# Estimates from a network trained on simulations (not calculations)

| Compound | Functional | Remark | Estimated E_g (Tauc) [eV] |
|---|---|---|---|
| amorphous Ta2O5-BaO-SiO2-ZrO2 (molar ratio 24.2:42.2:24.8:8.7) | ML-r2SCAN with HSE06's shift | a learned potential made the glass; this method failed a lab check | 5.2 |
| amorphous Si0.66Zr0.15Li0.13Y0.06O1.57N0.14 | ML-r2SCAN with HSE06's shift | a learned potential made the glass; this method failed a lab check | 5.2 |
| amorphous TiO2-La2O3 (molar ratio 83.7:16.3) | ML-r2SCAN with HSE06's shift | a learned potential made the glass; this method failed a lab check | 4.2 |
| amorphous Si69Te31 | ML-r2SCAN with HSE06's shift | a learned potential made the glass; this method failed a lab check | 1.0 |
| amorphous Sr0.94Al0.06O0.91N0.08 | ML-r2SCAN with HSE06's shift | a learned potential made the glass; this method failed a lab check | 2.9 |
| amorphous B2O3-doped SiO2 (1 mol% B2O3) | ML-r2SCAN with HSE06's shift | a learned potential made the glass; this method failed a lab check | 8.1 |
| amorphous In66Si28Te6 | ML-r2SCAN with HSE06's shift | a learned potential made the glass; this method failed a lab check | 0.5 |
| amorphous Ni61Ge39 oxide | ML-r2SCAN with HSE06's shift | a learned potential made the glass; this method failed a lab check | 3.9 |
| amorphous Al0.58Zr0.42O1.14N0.38 | ML-r2SCAN with HSE06's shift | a learned potential made the glass; this method failed a lab check | 4.0 |
| amorphous Sr48W35Mg11Al6 oxide | ML-r2SCAN with HSE06's shift | a learned potential made the glass; this method failed a lab check | 4.7 |
| amorphous Si0.73Ba0.21Y0.06O0.86N0.6 | ML-r2SCAN with HSE06's shift | a learned potential made the glass; this method failed a lab check | 4.8 |
| amorphous Se44As43Te13 | ML-r2SCAN with HSE06's shift | a learned potential made the glass; this method failed a lab check | 1.2 |
| amorphous Si64W22B14 oxynitride with 11% N | ML-r2SCAN with HSE06's shift | a learned potential made the glass; this method failed a lab check | 4.2 |
| amorphous Al0.62Ta0.38O1.04N0.56 | ML-r2SCAN with HSE06's shift | a learned potential made the glass; this method failed a lab check | 3.8 |
| amorphous Y45Ti30Ta25 oxide | ML-r2SCAN with HSE06's shift | a learned potential made the glass; this method failed a lab check | 4.5 |
| amorphous SnO2-Al2O3-In2O3 (molar ratio 58.2:29.1:12.8) | ML-r2SCAN with HSE06's shift | a learned potential made the glass; this method failed a lab check | 2.9 |
| amorphous Ge21Sb73Si6 | ML-r2SCAN with HSE06's shift | a learned potential made the glass; this method failed a lab check | 0.3 |
| amorphous Al2O3-B2O3-SnO2 (molar ratio 50:35.2:14.8) | ML-r2SCAN with HSE06's shift | a learned potential made the glass; this method failed a lab check | 4.9 |
| amorphous HfO2-Ta2O5-ZrO2 (molar ratio 47.9:19.8:32.3) | ML-r2SCAN with HSE06's shift | a learned potential made the glass; this method failed a lab check | 4.9 |
| amorphous Se89Ge8As3 | ML-r2SCAN with HSE06's shift | a learned potential made the glass; this method failed a lab check | 1.6 |
| amorphous SiO2-CaO-MgO (molar ratio 61:26:13) | ML-r2SCAN with HSE06's shift | a learned potential made the glass; this method failed a lab check | 6.5 |
| amorphous Zr0.87La0.13O1.41N0.35 | ML-r2SCAN with HSE06's shift | a learned potential made the glass; this method failed a lab check | 3.6 |
| amorphous Si71B17Al12 oxynitride with 78% N | ML-r2SCAN with HSE06's shift | a learned potential made the glass; this method failed a lab check | 4.6 |
| amorphous HfO2-doped TiO2 (9 mol% HfO2) | ML-r2SCAN with HSE06's shift | a learned potential made the glass; this method failed a lab check | 4.0 |